Neural-network predictions for known or invented materials (not first-principles results):

[ML-r²SCAN] trigonal As3 Se6 Y7 in P-31m, #162: ΔHf = -2.03 eV atom⁻¹